Estimates, from a fitted model

For each compound: ML-estimated lattice constant [Å]; ML-estimated Debye temperature [kelvins]; ML-estimated enthalpy of formation ΔH_f [eV per atom]; ML-estimated bulk modulus K [GPa]
GdNaTe₂ [R3̄m, rhombohedral] | 4.44 186 -1.50 30
SrMg₀.₄₉Ga₁.₅₁ [P4/nmm, tetragonal] | 4.78 275 -0.42 40
Ca2CoSn [F-43m] | 7.2 257 -0.42 47
NdRuSn [P4/nmm] | 4.72 253 -0.62 90
ErTlGe [I41/amd] | 4.83 190 -0.51 67
PbMg₀.₁₉₈₁Ni₀.₀₈₄₉Nb₀.₅₆₇Ti₀.₁₅O₃ [P4mm, tetragonal] | 4.19 323 -2.24 90
Eu₁₆O₅₇Sn₄Sr₁₇Zn₈ [I4/m, tetragonal] | 8.9 374 -2.99 120
Au₃La [Pm3̄m, cubic] | 5.08 161 -0.64 90
NbGe6Co6 [P6/mmm] | 4.93 470 -0.27 180
Cl₆Cs₄Hg [P4/mnc, tetragonal] | 11.2 109 -1.88 13
InS0.85Se0.15 [P63/mmc] | 4.44 203 -0.70 37
CdGe₂La₂ [P4/mbm, tetragonal] | 7.8 271 -0.78 67
AlBa₂P₃ [P6₃/mmc, hexagonal] | 8.0 277 -1.12 46
Co₁.₄₅Ni₀.₅₅Zn₁₁ [I4̄3m, cubic] | 10.1 347 -0.14 110
Rb2NaEuCl6 [Fm-3m] | 10.9 184 -2.35 21
CaGe₂Se₂ [I4/mmm, tetragonal] | 4.80 253 -0.92 43
RbBeP [P4/nmm] | 4.11 348 -0.55 36
YCo4NiO7 [P63mc] | 6.6 438 -1.80 160
Mn₃Ir₀.₉₂Co₀.₀₈Si [P2₁3, cubic] | 6.9 444 -0.32 150
Gd₄Ge₆Ru₇ [Im3̄m, cubic] | 7.8 310 -0.67 140
KGaH8N4 [P4/n] | 8.1 370 -0.37 23
Ba₀.₉₂Ru₃.₈Sb₁₂.₀₄Ir₀.₂ [Im3̄, cubic] | 9.7 267 -0.34 100
AsBaLi [P6₃/mmc, hexagonal] | 4.63 264 -1.11 37
AgSb₂Ti₅ [I4/mcm, tetragonal] | 9.7 305 -0.48 110
Cl₅FeRb₃ [I4/mcm, tetragonal] | 9.3 179 -1.91 18
F₆KZr [R3̄, rhombohedral] | 7.6 236 -3.59 18
AgCrTe₂ [R3̄m, rhombohedral] | 3.96 145 -0.32 46
Cr2Fe3Si3S12 [Ia-3d] | 11.7 384 -0.76 72
LiCu2Rh [Fm-3m] | 5.40 327 -0.10 130
Si₀.₇Sn₀.₃Os [P2₁3, cubic] | 5.95 321 -0.26 210
EuPd₂Si₀.₈₇Ge₁.₁₃ [I4/mmm, tetragonal] | 4.34 239 -0.81 100
AsCoEuO [P4/nmm, tetragonal] | 3.88 280 -1.69 72